Machine-learning estimates for possibly hypothetical materials

[ML-r2SCAN meta-GGA] CsRb2TeF in P4/mmm: predicted band-gap deformation potential dE_g/d ln V = -3.65 eV